Surrogate-model predictions

| Crystal | Theory | Remark | W<sub>sep</sub> [J/m2] |
|---|---|---|---|
| calcium(111) bonded to polar orthorhombic hafnia-structured hafnium oxide (110) | surrogate r2SCAN+rVV10 | this method failed a lab check: a work of adhesion's change between two substrates | 1.7 |
| film of Imma barium metaplumbate (110) on I-42d copper aluminum ditelluride (103) | surrogate r2SCAN+rVV10 | - | 1.41 |
| film of I4/mcm dihafnium silicide (101) on Fm-3m silver(100) | surrogate r2SCAN+rVV10 | - | 2.53 |
| film of R-3m PtCoO<sub>2</sub>(0001) on Fd-3m LaPt<sub>2</sub>(111) | surrogate r2SCAN+rVV10 | - | 4.82 |
| film of P6<sub>3</sub>mc lead iodide (0001) on Fd-3m germanium(111) | surrogate r2SCAN+rVV10 | - | 0.32 |
| film of Pm-3m scandium fluoride (100) on I-4 zinc indium selenide (100) | surrogate r2SCAN+rVV10 | - | 0.5 |
| film of Fm-3m diiridium phosphide (110) on Pnma ZrPtGe(100) | surrogate r2SCAN+rVV10 | - | 4.34 |
| film of Fm-3m strontium oxide (100) on R-3m barium hexafluorogermanate (10-10) | surrogate r2SCAN+rVV10 | - | 0.4 |
| silver(111) bonded to pentatungsten trisilicide (101) | surrogate r2SCAN+rVV10 | this method has passed no lab check, and failed one on pairs that react | 2.54 |
| P4/nmm ZrS(001) on P4/mmm MnAl(001) | surrogate r2SCAN+rVV10 | - | 1.63 |
| Fd-3m LiGa(111) on P63/mmc NiSb(10-10) | surrogate r2SCAN+rVV10 | - | 1.41 |
| film of Fm-3m zirconium nitride (100) on Pa-3 zinc diselenide (100) | surrogate r2SCAN+rVV10 | this method failed a lab check: work of separation | 1.8 |
| film of Cmcm yttrium monosilicide (010) on P2<sub>1</sub>/m molybdenum ditelluride (001) | surrogate r2SCAN+rVV10 | - | 1.28 |
| film of P6<sub>3</sub>/mmc ruthenium(10-11) on Pm-3n V<sub>3</sub>Sb(110) | surrogate r2SCAN+rVV10 | - | 6.1 |
| film of Fm-3m hafnium nitride (100) on Pa-3 ruthenium ditelluride (100) | surrogate r2SCAN+rVV10 | this method failed a lab check: work of separation | 1.89 |
| film of Fm-3m cobalt disilicide (110) on P6<sub>3</sub>/mmc molybdenum disulfide (0001) | surrogate r2SCAN+rVV10 | this method failed a lab check: work of separation | 0.52 |
| film of R-3m aluminum carbide (0001) on P6<sub>3</sub>mc magnesium telluride (10-10) | surrogate r2SCAN+rVV10 | - | 0.46 |
| film of Cmc2<sub>1</sub> tungsten diphosphide (021) on P6<sub>3</sub>/mcm Zr<sub>5</sub>Si<sub>3</sub>(10-11) | surrogate r2SCAN+rVV10 | - | 3.4 |
| film of Pmn2<sub>1</sub> tungsten ditelluride (001) on F-43m gallium nitride (111)A | surrogate r2SCAN+rVV10 | this method failed a lab check: work of separation | 0.77 |
| film of P6<sub>3</sub>/mmc cadmium(10-10) on P-6m2 tungsten carbide (10-11) | surrogate r2SCAN+rVV10 | - | 2.42 |
| film of R-3m diyttrium carbide (0001) on Pm-3m iron rhodium (100) | surrogate r2SCAN+rVV10 | - | 3.47 |
| Al(001) on Mo-ended Mo3Si(001) (A15 structure) | surrogate r2SCAN+rVV10 | this method has passed no lab check, and failed one on pairs that react | 3.81 |
| Re(0001) on IrSi(011) (MnP structure) | surrogate r2SCAN+rVV10 | this method has passed no lab check, and failed one on pairs that react | 3.95 |
| film of Pnma dicalcium stannide (100) on P-3m1 calcium magnesium nitride (10-11) | surrogate r2SCAN+rVV10 | - | 0.84 |